Output of a DFT surrogate for possibly hypothetical materials (not first-principles results).

ML-HSE06+SOC run on GaN/In0.0625Al0.9375N heterojunction on In0.125Al0.875N(10−10) (remark: this method failed a lab check) finished: hole barrier from the first layer into the second = 0.72 eV
ML-r²SCAN run on crystalline WYAg2 on amorphous HfO2 (remark: a learned potential made the glass) finished: unrelaxed work of separation = 2.60 J/m²
ML-r²SCAN run on BaAg5Si2 (Immm, #71) finished: predicted band gap = 0.00 eV
ML-r²SCAN run on Ba2CaAl12Pb3O24 (Imm2, #44) (remark: without LO-TO splitting) finished: highest zone-center phonon = 960 cm-1
ML-r²SCAN run on ZnGaAlO4 (I-4, #82) finished: static dielectric constant = 7.1
ML-r²SCAN run on Ti4NiZn(110) surface (P4/mmm, #123) finished: work function = 4.09 eV
ML-r2SCAN+rVV10 run on interface between Cd(0001) and ζ-Fe2N-type Mo2C(110) (remark: this method failed a lab check) finished: work of separation = 2.43 J/m²
ML-r²SCAN run on Tm–ZnO(0001) interface finished: interface energy = -7.10 J/m²
ML-r²SCAN run on Sc2Al13N15 (P-6m2) finished: predicted band gap = 2.57 eV
ML-HSE06+SOC run on In0.8125Ga0.1875As0.875Sb0.125/Zn0.5Mg0.5S0.25Te0.75 heterojunction on In0.75Al0.25As(001) (remark: this method failed a lab check) finished: hole barrier from the first layer into the second = 0.64 eV
ML-r2SCAN with HSE06 band edges run on SrSO4 (Pnma), F on O's site (remark: further charges may be stable) finished: transition level above valence band (0/-1) = 3.55 eV
ML-r2SCAN and r2SCAN+rVV10 run on C2H9N4NaO3Ti (P-1, #2) finished: electronic permittivity = 2.76
ML-HSE run on K3SmP2S8 (Pmmn), (001) surface, from the bulk band edges (remark: 4f levels left out) finished: ionization potential = 5.32 eV
ML-r²SCAN run on HfZn5 (Cmmm, #65) finished: resistivity at 300 K = 14.0 μΩ cm
ML-HSE run on SnTi2O6 (C2/c, #15), O-site N (NO) (remark: further charges may be stable) finished: transition level above valence band (0/-1) = 1.96 eV
ML-HSE run on YGaO3 (Imma, #74) finished: predicted band gap = 5.30 eV